crystal	method	remark	interfacial work of separation [J m⁻²]
Ti3SiC2(0001)/BeS(110)	ML-r2SCAN+rVV10	this method failed a lab check	2.27
Fm-3m BaS(100) on Fm-3m MgS(100)	ML-r2SCAN+rVV10	this method failed a lab check	0.47
NaAlF4(010)/Si(111)	ML-r2SCAN+rVV10	this method failed a lab check	0.28
Na(110)/MgPdF6(01-12)	ML-r2SCAN+rVV10	this method failed a lab check	4.37
AgYTe2(100)/hexagonal CdO(10-10)	ML-r2SCAN+rVV10	this method failed a lab check	1.08
VRh3(100)/PbSe(100)	ML-r2SCAN+rVV10	this method failed a lab check	2.41
PtCoO2(0001)/MoSe2(0001)	ML-r2SCAN+rVV10	this method failed a lab check	2.08
rhombohedral BaTiO3(11-20)/SrNiF6(11-20)	ML-r2SCAN+rVV10	this method failed a lab check	0.98
C2/c Nb2O5(111) on P63mc CdSe(0001)B, fit 2	ML-r2SCAN+rVV10	this method failed a lab check	0.59
P42/mnm MnF2(100) on I41/a CaWO4(001)	ML-r2SCAN+rVV10	this method failed a lab check	0.91
Zr3O(0001)/NiB(010)	ML-r2SCAN+rVV10	this method failed a lab check	4.30
ThCl4(101)/Si(110), lattice match 2	ML-r2SCAN+rVV10	this method failed a lab check	0.49
AgScSe2(10-12)/RbO(011)	ML-r2SCAN+rVV10	this method failed a lab check	0.33
BeSe(110)/ScAlO3(001)	ML-r2SCAN+rVV10	this method failed a lab check	1.67
ferroelectric orthorhombic HfO2(110)/TiN(100)	ML-r2SCAN+rVV10	this method failed a lab check	1.78
P63mc ZnS(10-10) [4H polytype] on I-42d CuGaSe2(110)	ML-r2SCAN+rVV10	this method failed a lab check	0.58
PtCoO2(11-20)/IrP3(100)	ML-r2SCAN+rVV10	this method failed a lab check	2.08
Fm-3m Ni(111) on I-4 InPS4(100)	ML-r2SCAN+rVV10	this method failed a lab check	1.76
Ta2O5(100)/NdAlO3(10-14)	ML-r2SCAN+rVV10	this method failed a lab check	1.78
TiO2(100) [P4_2/mnm]/NaMgF3(101)	ML-r2SCAN+rVV10	this method failed a lab check	1.06
Ni3N(0001)/Hf5Te4(110)	ML-r2SCAN+rVV10	this method failed a lab check	2.38
IrAs3(110)/Co3O4(110)	ML-r2SCAN+rVV10	this method failed a lab check	1.88
Fd-3m Ca2Ta2O7(100) on Pnma SrCO3(100), fit 3	ML-r2SCAN+rVV10	this method failed a lab check	1.07
P-6m2 WC(10-11) on I4/mmm Ca2ZnN2(001)	ML-r2SCAN+rVV10	this method failed a lab check	2.33